Within ML-HSE06 + SOC, the Zn<sub>x</sub>Mg<sub>1−x</sub>Se (x = 0.25)/In<sub>0.875</sub>Ga<sub>0.125</sub>As<sub>0.1875</sub>P<sub>0.8125</sub> heterojunction (substrate: InP(110)) (remark: this method failed a lab check) is found to have a ΔE<sub>c</sub> (In<sub>0.875</sub>Ga<sub>0.125</sub>As<sub>0.1875</sub>P<sub>0.8125</sub> relative to Zn<sub>0.25</sub>Mg<sub>0.75</sub>Se) of -0.67 eV.
Within ML-HSE06 + SOC, the Si<sub>1−x</sub>Ge<sub>x</sub> (x = 0.71875)/Si<sub>1−x</sub>Ge<sub>x</sub> (x = 0.875) heterojunction (substrate: Si<sub>0.78125</sub>Ge<sub>0.21875</sub>(001)) (remark: this method failed a lab check) is found to have a ΔE<sub>c</sub> (Si<sub>0.125</sub>Ge<sub>0.875</sub> relative to Si<sub>0.28125</sub>Ge<sub>0.71875</sub>) of 0.07 eV.
the AlSb/Al<sub>0.875</sub>Ga<sub>0.125</sub>As<sub>0.3125</sub>Sb<sub>0.6875</sub> heterojunction (substrate: GaSb(110)) was studied in ML-HSE06 + SOC (remark: this method failed a lab check), where its ΔE<sub>c</sub> (Al<sub>0.875</sub>Ga<sub>0.125</sub>As<sub>0.3125</sub>Sb<sub>0.6875</sub> relative to AlSb) equals -0.10 eV.
the In<sub>x</sub>Ga<sub>1−x</sub>As (x = 0.875)/In<sub>0.4375</sub>Al<sub>0.125</sub>Ga<sub>0.4375</sub>As heterojunction (substrate: InAs(001)) was studied in ML-HSE06 + SOC (remark: this method failed a lab check), where its ΔE<sub>c</sub> (In<sub>0.4375</sub>Al<sub>0.125</sub>Ga<sub>0.4375</sub>As relative to In<sub>0.875</sub>Ga<sub>0.125</sub>As) equals 0.24 eV.
Within ML-HSE06 + SOC, the Al<sub>x</sub>Ga<sub>1−x</sub>As (x = 0.0625)/Si heterojunction (substrate: GaAs(001)) (remark: this method failed a lab check) is found to have a ΔE<sub>c</sub> (Si relative to Al<sub>0.0625</sub>Ga<sub>0.9375</sub>As) of -0.65 eV.
the In<sub>0.5</sub>Ga<sub>0.5</sub>As<sub>0.1875</sub>P<sub>0.8125</sub>/In<sub>x</sub>Al<sub>1−x</sub>As (x = 0.8125) heterojunction (substrate: Ge(110)) was studied in ML-HSE06 + SOC (remark: this method failed a lab check), where its ΔE<sub>c</sub> (In<sub>0.8125</sub>Al<sub>0.1875</sub>As relative to In<sub>0.5</sub>Ga<sub>0.5</sub>As<sub>0.1875</sub>P<sub>0.8125</sub>) equals -0.42 eV.
Within ML-HSE06 + SOC, GaAs0.1875P0.3125Sb0.5/AlAs0.25P0.75 on GaAs(001) (remark: this method failed a lab check) is found to have a ΔE<sub>c</sub> (AlAs<sub>0.25</sub>P<sub>0.75</sub> relative to GaAs<sub>0.1875</sub>P<sub>0.3125</sub>Sb<sub>0.5</sub>) of -0.56 eV.
the GaN/In<sub>0.125</sub>Al<sub>0.75</sub>Ga<sub>0.125</sub>N heterojunction (substrate: ZnO(10−10)) was studied in ML-HSE06 + SOC (remark: this method failed a lab check), where its ΔE<sub>c</sub> (In<sub>0.125</sub>Al<sub>0.75</sub>Ga<sub>0.125</sub>N relative to GaN) equals 0.41 eV.
Within ML-HSE06 + SOC, the In<sub>0.375</sub>Al<sub>0.375</sub>Ga<sub>0.25</sub>As<sub>0.8125</sub>P<sub>0.1875</sub>/GaAs<sub>1−x</sub>Sb<sub>x</sub> (x = 0.3125) heterojunction (substrate: InP(001)) (remark: this method failed a lab check) is found to have a ΔE<sub>c</sub> (GaAs<sub>0.6875</sub>Sb<sub>0.3125</sub> relative to In<sub>0.375</sub>Al<sub>0.375</sub>Ga<sub>0.25</sub>As<sub>0.8125</sub>P<sub>0.1875</sub>) of -0.16 eV.
Within ML-HSE06 + SOC, the Al<sub>x</sub>Ga<sub>1−x</sub>As (x = 0.625)/Si<sub>1−x</sub>Ge<sub>x</sub> (x = 0.53125) heterojunction (substrate: Si<sub>0.25</sub>Ge<sub>0.75</sub>(001)) (remark: this method failed a lab check) is found to have a ΔE<sub>c</sub> (Si<sub>0.46875</sub>Ge<sub>0.53125</sub> relative to Al<sub>0.625</sub>Ga<sub>0.375</sub>As) of -0.34 eV.
Within ML-HSE06 + SOC, the Al<sub>0.75</sub>Ga<sub>0.25</sub>As<sub>0.1875</sub>Sb<sub>0.8125</sub>/Al<sub>x</sub>Ga<sub>1−x</sub>Sb (x = 0.8125) heterojunction (substrate: GaSb(001)) (remark: this method failed a lab check) is found to have a ΔE<sub>c</sub> (Al<sub>0.8125</sub>Ga<sub>0.1875</sub>Sb relative to Al<sub>0.75</sub>Ga<sub>0.25</sub>As<sub>0.1875</sub>Sb<sub>0.8125</sub>) of 0.07 eV.
the Ge/Zn<sub>0.1875</sub>Cd<sub>0.3125</sub>Mg<sub>0.5</sub>S heterojunction (substrate: GaAs(001)) was studied in ML-HSE06 + SOC (remark: this method failed a lab check), where its ΔE<sub>c</sub> (Zn<sub>0.1875</sub>Cd<sub>0.3125</sub>Mg<sub>0.5</sub>S relative to Ge) equals 0.04 eV.
the In<sub>x</sub>Al<sub>1−x</sub>N (x = 0.0625)/Al<sub>x</sub>Ga<sub>1−x</sub>N (x = 0.875) heterojunction (substrate: GaN(0001)) was studied in ML-HSE06 + SOC (remark: this method failed a lab check), where its ΔE<sub>c</sub> (Al<sub>0.875</sub>Ga<sub>0.125</sub>N relative to In<sub>0.0625</sub>Al<sub>0.9375</sub>N) equals 0.15 eV.
the Zn<sub>x</sub>Cd<sub>1−x</sub>Se (x = 0.5625)/Cd<sub>0.875</sub>Mg<sub>0.125</sub>S<sub>0.875</sub>Se<sub>0.125</sub> heterojunction (substrate: Zn<sub>0.625</sub>Cd<sub>0.375</sub>Se(001)) was studied in ML-HSE06 + SOC (remark: this method failed a lab check), where its ΔE<sub>c</sub> (Cd<sub>0.875</sub>Mg<sub>0.125</sub>S<sub>0.875</sub>Se<sub>0.125</sub> relative to Zn<sub>0.5625</sub>Cd<sub>0.4375</sub>Se) equals -0.15 eV.
the Nb/Al<sub>x</sub>Ga<sub>1−x</sub>As (x = 0.3125) heterojunction (substrate: Si<sub>0.25</sub>Ge<sub>0.75</sub>(001)) was studied in ML-HSE06 + SOC (remark: this method failed a lab check), where its ΔE<sub>c</sub> (Al<sub>0.3125</sub>Ga<sub>0.6875</sub>As relative to Nb) equals 0.13 eV.
MgSe/In0.375Ga0.625As on GaAs0.1875Sb0.8125(110) was studied in ML-HSE06 + SOC (remark: this method failed a lab check), where its ΔE<sub>c</sub> (In<sub>0.375</sub>Ga<sub>0.625</sub>As relative to MgSe) equals -1.22 eV.
the InP/Zn<sub>0.6875</sub>Cd<sub>0.3125</sub>S<sub>0.625</sub>Se<sub>0.375</sub> heterojunction (substrate: In<sub>0.375</sub>Al<sub>0.625</sub>As(001)) was studied in ML-HSE06 + SOC (remark: this method failed a lab check), where its ΔE<sub>c</sub> (Zn<sub>0.6875</sub>Cd<sub>0.3125</sub>S<sub>0.625</sub>Se<sub>0.375</sub> relative to InP) equals 0.14 eV.
Within ML-HSE06 + SOC, the Hg<sub>x</sub>Zn<sub>1−x</sub>S (x = 0.5625)/Al<sub>x</sub>Ga<sub>1−x</sub>Sb (x = 0.75) heterojunction (substrate: InP(001)) (remark: this method failed a lab check) is found to have a ΔE<sub>c</sub> (Al<sub>0.75</sub>Ga<sub>0.25</sub>Sb relative to Hg<sub>0.5625</sub>Zn<sub>0.4375</sub>S) of 1.11 eV.
the GaAs<sub>1−x</sub>P<sub>x</sub> (x = 0.25)/AlAs heterojunction (substrate: GaAs(001)) was studied in ML-HSE06 + SOC (remark: this method failed a lab check), where its ΔE<sub>c</sub> (AlAs relative to GaAs<sub>0.75</sub>P<sub>0.25</sub>) equals -0.06 eV.
the In<sub>x</sub>Al<sub>1−x</sub>As (x = 0.5625)/Al<sub>x</sub>Ga<sub>1−x</sub>Sb (x = 0.375) heterojunction (substrate: InP(001)) was studied in ML-HSE06 + SOC (remark: this method failed a lab check), where its ΔE<sub>c</sub> (Al<sub>0.375</sub>Ga<sub>0.625</sub>Sb relative to In<sub>0.5625</sub>Al<sub>0.4375</sub>As) equals 0.50 eV.
the AlSb/AlAs<sub>1−x</sub>Sb<sub>x</sub> (x = 0.375) heterojunction (substrate: InP(001)) was studied in ML-HSE06 + SOC (remark: this method failed a lab check), where its ΔE<sub>c</sub> (AlAs<sub>0.625</sub>Sb<sub>0.375</sub> relative to AlSb) equals -0.07 eV.
the GaAs/Si<sub>1−x</sub>Ge<sub>x</sub> (x = 0.90625) heterojunction (substrate: Ge(110)) was studied in ML-HSE06 + SOC (remark: this method failed a lab check), where its ΔE<sub>c</sub> (Si<sub>0.09375</sub>Ge<sub>0.90625</sub> relative to GaAs) equals -0.03 eV.
Within ML-HSE06 + SOC, the In<sub>x</sub>Ga<sub>1−x</sub>P (x = 0.5)/Al<sub>x</sub>Ga<sub>1−x</sub>As (x = 0.125) heterojunction (substrate: GaAs(110)) (remark: this method failed a lab check) is found to have a ΔE<sub>c</sub> (Al<sub>0.125</sub>Ga<sub>0.875</sub>As relative to In<sub>0.5</sub>Ga<sub>0.5</sub>P) of -0.09 eV.
Within ML-HSE06 + SOC, the AlN/Mg<sub>x</sub>Zn<sub>1−x</sub>O (x = 0.0625) heterojunction (substrate: Cd<sub>0.125</sub>Zn<sub>0.875</sub>O(10−10)) (remark: this method failed a lab check) is found to have a ΔE<sub>c</sub> (Mg<sub>0.0625</sub>Zn<sub>0.9375</sub>O relative to AlN) of -1.32 eV.